Properties predicted by machine learning for possibly hypothetical materials (not simulated directly)

compound	symmetry	theory	E_form [eV per atom]
K6At2H3	C2/m	ML-r²SCAN+rVV10	-0.63